Machine-learning estimates, not calculations

With ML-HSE06, we obtain for the oxygen vacancy next to interstitial chromium in wurtzite ZnO a complex binding energy, v_O(+2) + Cr_i(+2) → v_O–Cr_i(+4) of -1.39 eV.
Calculations on Sb replacing W neighboring vanadium at an interstitial site in 2H-tungsten disulfide with estimated HSE06 hybrid DFT yield a pair binding energy for (Sb_W–vanadium_i)⁰ from Sb_W⁻ + vanadium_i⁺ (energy cost of separating the pair) of 0.6 eV.
With ML-predicted HSE06, we obtain for a nearest-neighbor pair of substitutional Ti on the Ga sublattice and Si in place of one O atom in InGaZnO4 [P2/m] (an ordered alloy) a binding energy (positive if they attract) (Si_O(0) + Ti_Ga(+1) → Si_O–Ti_Ga(+1)) of 0.27 eV.
Calculations on B on the N site next to a Se atom occupying a N site in bulk hexagonal BN with ML-predicted HSE06 yield a fixed-charge binding energy for B_N(-1) + Se_N(+1) → B_N–Se_N(0) of 1.46 eV.
With ML-estimated HSE06, we obtain for the first-neighbour pair formed by K on the Zr sublattice and Ga on the Zr sublattice in monoclinic ZrO2 a binding energy (positive if they attract) (Ga_Zr(-1) + K_Zr(+1) → Ga_Zr–K_Zr(0)) of 1.77 eV.
With ML-HSE06, we obtain for Ag on C's site next to Si on C's site in 4H-SiC a binding energy (positive if they attract) (Ag_C(0) + Si_C(0) → Ag_C–Si_C(0)) of 0.7 eV.
Calculations on the 1NN complex of the Fe-on-Al substitution with Si on the Al sublattice in alpha-Al2O3 [R-3c] with ML-estimated HSE06 yield a binding energy (positive if they attract) (Fermi level at the valence band's top) of -0.83 eV.
Calculations on strontium on the molybdenum site next to a zinc atom occupying a molybdenum site in 2H-MoS2 [P63/mmc] with estimated HSE06 yield a binding energy (positive if they attract) (Sr_Mo(-1) + Zn_Mo(-1) → Sr_Mo–Zn_Mo(-2)) of 1 eV.
With ML-estimated HSE06, we obtain for the V_Ge defect immediately neighbouring an interstitial Cl atom in diamond-cubic Ge [Fd-3m] a binding energy (positive if they attract) (v_Ge(-3) + Cl_i(+1) → v_Ge–Cl_i(-2)) of 2.23 eV.
With ML-HSE06, we obtain for one Sb atom in place of a host Si atom adjacent to the Co interstitial in diamond cubic Si [Fd-3m] a fixed-charge binding energy for Sb_Si(+1) + Co_i(0) + e⁻ → Sb_Si–Co_i(0) of 0.06 eV.
With ML-estimated HSE06, we obtain for the Sn_Ga-Y_Ga pair in zinc-blende GaSb a binding energy with pair and constituents neutral of 0 eV.
Calculations on the nearest-neighbour configuration of a single Ca atom replacing Ce and Ba occupying one Ce site in ceria (CeO2) [Fm-3m] with estimated HSE06 yield a binding energy for Ba_Ce(-1) + Ca_Ce(0) → Ba_Ce–Ca_Ce(-1) of 1.12 eV.
With estimated HSE06, we obtain for a fluorine atom at an interstitial site beside substitutional carbon on the oxygen sublattice in hexagonal La2O3 a complex binding energy for total charge +3 of 1.69 eV.
Calculations on the Fe_Sn-Y_Sn pair in litharge-type SnO with surrogate HSE06 yield a reaction energy gain for Fe_Sn(0) + Y_Sn(+1) → Fe_Sn–Y_Sn(+1) of 0.2 eV.
With ML-predicted HSE06, we obtain for silicon on the oxygen site paired with a Co_i interstitial in cuprite Cu2O a binding energy (positive if they attract) (Si_O(0) + Co_i(0) → Si_O–Co_i(0)) of 0.49 eV.
With ML-estimated HSE06, we obtain for substitutional Na on the Al sublattice beside Mn replacing an Al atom in rhombohedral LaAlO3 a pair binding energy at total charge -1 of 0.53 eV.
With surrogate HSE06, we obtain for substitutional Mg on the Hf site immediately neighbouring the Cl interstitial in HfSiO4 [I41/amd] a pair binding energy at total charge 0 of 2.45 eV.
With estimated HSE06, we obtain for the Be interstitial adjacent to the O vacancy in cubic Sc2O3 [Ia-3] a binding energy for v_O(+2) + Be_i(+2) → v_O–Be_i(+4) of -0.93 eV.
Calculations on substitutional niobium on the zirconium sublattice next to antimony in place of one zirconium atom in ZrSiO4 [I41/amd] with ML-estimated HSE06 yield a binding energy (attraction positive) for Nb_Zr(0) + Sb_Zr(-1) → Nb_Zr–Sb_Zr(-1) of 0.2 eV.
With surrogate HSE06, we obtain for In at a Zn site next to W in place of one Zn atom in cubic ZnSe a neutral-state association energy of 0.54 eV.
With ML-estimated HSE06, we obtain for the C_i-Mn_i complex in monoclinic Ga2O3 an energy gain upon C_i(0) + Mn_i(+1) → C_i–Mn_i(+1) of 1.1 eV.
With ML-estimated HSE06, we obtain for a nearest-neighbor pair of an extra, interstitial H atom and As at a Hf site in monoclinic HfO2 a binding energy for E_F pinned at mid-gap of 0.2 eV.
With surrogate HSE06, we obtain for the nearest-neighbour configuration of the F interstitial and a single C atom replacing As in zinc-blende GaAs a binding energy (positive if they attract) (C_As(-1) + F_i(-1) → C_As–F_i(-2)) of -0.27 eV.
With ML-HSE06, we obtain for a single N atom replacing Te immediately neighbouring the Hf-on-Cd substitution in zinc-blende CdTe a binding energy (positive if they attract) (between neutral defects) of 2.29 eV.